{"formula": "YSb on top of c-BN (001)", "xc": "ML-DFT (r2SCAN)", "interfacial energy γ [J m⁻²]": 3.45}
{"formula": "Zr₅Si₃ on top of 3C-SiC (100)", "xc": "ML-DFT (r2SCAN)", "interfacial energy γ [J m⁻²]": 1.99}
{"formula": "ZrBi on top of diamond (100)", "xc": "ML-DFT (r2SCAN)", "interfacial energy γ [J m⁻²]": 3.53}
{"formula": "Ni₃Ge on top of GaP (100)", "xc": "ML-DFT (r2SCAN)", "interfacial energy γ [J m⁻²]": 0.87}
{"formula": "RhIn on top of c-BN (110)", "xc": "ML-DFT (r2SCAN)", "interfacial energy γ [J m⁻²]": 3.74}
{"formula": "NbB on top of GaN (0001̄)", "xc": "ML-DFT (r2SCAN)", "interfacial energy γ [J m⁻²]": 1.57}
{"formula": "Ni₅Ga₃ on top of BP (110)", "xc": "ML-DFT (r2SCAN)", "interfacial energy γ [J m⁻²]": 1.60}
{"formula": "PtSi on top of CdS (0001̄)", "xc": "ML-DFT (r2SCAN)", "interfacial energy γ [J m⁻²]": 0.86}
{"formula": "RhO₂ on top of Si (100), with interfacial W", "xc": "ML-DFT (r2SCAN)", "interfacial energy γ [J m⁻²]": -4.77}
{"formula": "AuPb₂ on top of ZnTe (001)", "xc": "ML-DFT (r2SCAN)", "interfacial energy γ [J m⁻²]": 0.40}
{"formula": "TaIr on top of c-BN (001)", "xc": "ML-DFT (r2SCAN)", "interfacial energy γ [J m⁻²]": 3.99}
{"formula": "PtBi₂ on top of 6H-SiC (0001)", "xc": "ML-DFT (r2SCAN)", "interfacial energy γ [J m⁻²]": 1.31}
{"formula": "ZrN on top of SiGe (110)", "xc": "ML-DFT (r2SCAN)", "interfacial energy γ [J m⁻²]": 1.66}
{"formula": "PtGe₂ on top of AlGaSb₂ (110)", "xc": "ML-DFT (r2SCAN)", "interfacial energy γ [J m⁻²]": 0.35}
{"formula": "NbNi₃ on top of Cd₂SeTe (110)", "xc": "ML-DFT (r2SCAN)", "interfacial energy γ [J m⁻²]": 1.11}
{"formula": "Zr₂Pd on top of Si (100), with interfacial Te", "xc": "ML-DFT (r2SCAN)", "interfacial energy γ [J m⁻²]": -0.23}
{"formula": "V2Ga5 on AlGaN2(10-10)", "xc": "ML-DFT (r2SCAN)", "interfacial energy γ [J m⁻²]": 1.78}
{"formula": "IrO2 on BeTe(001)", "xc": "ML-DFT (r2SCAN)", "interfacial energy γ [J m⁻²]": -3.63}
{"formula": "AuSb₂ on top of CdSe (0001̄)", "xc": "ML-DFT (r2SCAN)", "interfacial energy γ [J m⁻²]": 0.56}
{"formula": "V₃Si on top of AlGaN₂ (0001̄)", "xc": "ML-DFT (r2SCAN)", "interfacial energy γ [J m⁻²]": 0.73}
{"formula": "Zr₃Cu₄Si₂ on top of SiGe (100)", "xc": "ML-DFT (r2SCAN)", "interfacial energy γ [J m⁻²]": 0.56}
{"formula": "AuPb₂ on top of Si (100), with interfacial H", "xc": "ML-DFT (r2SCAN)", "interfacial energy γ [J m⁻²]": 0.72}
{"formula": "Y₂C on top of ZnO (0001)", "xc": "ML-DFT (r2SCAN)", "interfacial energy γ [J m⁻²]": -6.81}
{"formula": "ScPd3 on GaN(10-10)", "xc": "ML-DFT (r2SCAN)", "interfacial energy γ [J m⁻²]": 0.85}